V<sub>14</sub>AuAl (P4/mmm) by ML-r2SCAN → lowest Drude plasma frequency 3.26 eV
NiRh4Pd (P4/mmm) by ML-r2SCAN → lowest Drude plasma frequency 5.62 eV
Sc<sub>8</sub>Ge<sub>3</sub>Te<sub>4</sub>Se (R-3m) by ML-r2SCAN+rVV10 → lowest Drude plasma frequency 2.84 eV
Ac4Si7 (P6/mmm) by ML-r2SCAN → lowest Drude plasma frequency 2.74 eV
Pd14MgO (Amm2) by ML-r2SCAN → lowest Drude plasma frequency 2.80 eV
CeSiB<sub>2</sub>Ir<sub>6</sub>Ru (Cmc2<sub>1</sub>) by ML-r2SCAN → lowest Drude plasma frequency 1.67 eV
AlGaRu<sub>3</sub>Rh<sub>3</sub> (Pmmm) by ML-r2SCAN → lowest Drude plasma frequency 3.15 eV
Sc<sub>2</sub>Ti<sub>6</sub>AlO<sub>4</sub> (P6<sub>3</sub>/mmc) by ML-r2SCAN → lowest Drude plasma frequency 1.42 eV
Pt<sub>8</sub>Ta (I4/mmm) by ML-r2SCAN → lowest Drude plasma frequency 5.68 eV
La<sub>3</sub>Ce<sub>4</sub>SbN<sub>5</sub> (P6mm) by ML-r2SCAN+rVV10 → lowest Drude plasma frequency 0.81 eV
Fe<sub>3</sub>Rh<sub>3</sub>Pt<sub>2</sub> (P4/mmm) by ML-r2SCAN → lowest Drude plasma frequency 3.76 eV
Cu<sub>3</sub>WCo<sub>4</sub> (P4/mmm) by ML-r2SCAN → lowest Drude plasma frequency 2.14 eV
ZrScCu<sub>10</sub>Pd<sub>12</sub> (Cmmm) by ML-r2SCAN → lowest Drude plasma frequency 3.81 eV
La<sub>2</sub>Ni<sub>2</sub>AsP (P-6m2) by ML-r2SCAN → lowest Drude plasma frequency 1.34 eV
La<sub>3</sub>Pt<sub>8</sub>Mg (R3m) by ML-r2SCAN → lowest Drude plasma frequency 2.97 eV
Sc<sub>3</sub>ZnGa (Cmcm) by ML-r2SCAN → lowest Drude plasma frequency 1.78 eV
CaPdGa<sub>11</sub> (C2/m) by ML-r2SCAN → lowest Drude plasma frequency 5.02 eV
W<sub>8</sub>ZnGe<sub>2</sub> (Immm) by ML-r2SCAN → lowest Drude plasma frequency 3.06 eV
LaAu<sub>3</sub>PtB (P6/mmm) by ML-r2SCAN → lowest Drude plasma frequency 4.02 eV
Ta<sub>14</sub>CuS<sub>2</sub> (R-3) by ML-r2SCAN → lowest Drude plasma frequency 1.93 eV
LaPd<sub>4</sub>Ag<sub>2</sub> (I4/mmm) by ML-r2SCAN → lowest Drude plasma frequency 3.67 eV
Sr<sub>2</sub>La<sub>3</sub>Zr<sub>3</sub>Au<sub>4</sub> (F222) by ML-r2SCAN → lowest Drude plasma frequency 1.48 eV
GaV<sub>2</sub>Ir<sub>2</sub> (I-4m2) by ML-r2SCAN → lowest Drude plasma frequency 1.99 eV
Zr6Ti2Re (R-3) by ML-r2SCAN → lowest Drude plasma frequency 2.03 eV
Fe<sub>3</sub>Ni<sub>6</sub>Ga (P2<sub>1</sub>/m) by ML-r2SCAN → lowest Drude plasma frequency 4.51 eV
NiIr<sub>3</sub> (P-6m2) by ML-r2SCAN → lowest Drude plasma frequency 5.56 eV
LaPd<sub>3</sub>Ga<sub>2</sub> (P6/mmm) by ML-r2SCAN → lowest Drude plasma frequency 3.31 eV
LaNa<sub>2</sub>MgPd (P4/mmm) by ML-r2SCAN → lowest Drude plasma frequency 3.12 eV
Ba5Hf2Al2In4Sn5 (P21/m) by ML-r2SCAN → lowest Drude plasma frequency 0.84 eV
Mg<sub>2</sub>HfGa<sub>3</sub>N<sub>6</sub> (C2/m) by ML-r2SCAN → lowest Drude plasma frequency 1.52 eV
TiCoCu<sub>3</sub> (Cmcm) by ML-r2SCAN → lowest Drude plasma frequency 2.07 eV
CaBa3Y2 (Pmc21) by ML-r2SCAN → lowest Drude plasma frequency 1.00 eV